Pm-3m RuAl(100) on I4/mmm MgO2(001) | ML-r2SCAN+rVV10 with HSE06 band edges (remark: this method failed a lab check) | n-type Schottky barrier 3.62 eV
P4/mmm NbIr(100) on P-1 Te3SeO8(001) | ML-r2SCAN+rVV10 with HSE06 band edges (remark: this method failed a lab check) | n-type Schottky barrier 1.66 eV
face-centered cubic gold(110)/cubic magnesium aluminate (100) interface, coincidence cell 2 | ML-r2SCAN+rVV10 with HSE06 band edges (remark: this method failed a lab check) | n-type Schottky barrier 3.57 eV
P63/mmc Ti3AlC2(0001) on Pnnm CaCl2(100) | ML-r2SCAN+rVV10 with HSE06 band edges (remark: this method failed a lab check) | n-type Schottky barrier 1.96 eV
Fm-3m Yb(100) on I-42m Cu2HgGeS4(001) | ML-r2SCAN+rVV10 with HSE06 band edges (remark: this method failed a lab check) | n-type Schottky barrier 0.43 eV
hexagonal titanium(0001)/orthorhombic scandium aluminate (110) interface, coincidence cell 2 | ML-r2SCAN+rVV10 with HSE06 band edges (remark: this method failed a lab check) | n-type Schottky barrier 1.97 eV
titanium disilicide (010) [Cmcm]/orthorhombic ZrGeTe₄(010) interface | ML-r2SCAN+rVV10 with HSE06 band edges (remark: this method failed a lab check) | n-type Schottky barrier 0.31 eV
I4/mcm Ta5Si3(110) on P63/mmc BN(0001) | ML-r2SCAN+rVV10 with HSE06 band edges (remark: this method failed a lab check) | n-type Schottky barrier 2.17 eV
face-centered cubic lead(100)/monoclinic magnesium metagermanate (110) interface, coincidence cell 2 | ML-r2SCAN+rVV10 with HSE06 band edges (remark: this method failed a lab check) | n-type Schottky barrier 0.37 eV
orthorhombic Pd₂B(101)/hexagonal molybdenum ditelluride (0001) interface | ML-r2SCAN+rVV10 with HSE06 band edges (remark: this method failed a lab check) | n-type Schottky barrier 0.46 eV
hexagonal vanadium aluminum carbide (0001)/defect chalcopyrite zinc indium selenide (100) interface | ML-r2SCAN+rVV10 with HSE06 band edges (remark: this method failed a lab check) | n-type Schottky barrier 0.70 eV
cubic HoTl(110)/cubic zinc telluride (110) interface | ML-r2SCAN+rVV10 with HSE06 band edges (remark: this method failed a lab check; 4f levels left out) | n-type Schottky barrier 0.86 eV
Pm-3m ScAl3(100) on Fm-3m CaO(100), fit 2 | ML-r2SCAN+rVV10 with HSE06 band edges (remark: this method failed a lab check) | n-type Schottky barrier 1.39 eV
full-Heusler Co₂FeAl(100)/orthorhombic strontium zirconate (101) interface, coincidence cell 2 | ML-r2SCAN+rVV10 with HSE06 band edges (remark: this method failed a lab check) | n-type Schottky barrier 1.88 eV
tetragonal diiron boride (101)/ReO3-type scandium fluoride (100) interface | ML-r2SCAN+rVV10 with HSE06 band edges (remark: this method failed a lab check) | n-type Schottky barrier 2.13 eV
face-centered cubic aluminum(110)/cubic strontium titanate (100) interface | ML-r2SCAN+rVV10 with HSE06 band edges (remark: this method failed a lab check) | n-type Schottky barrier 0.20 eV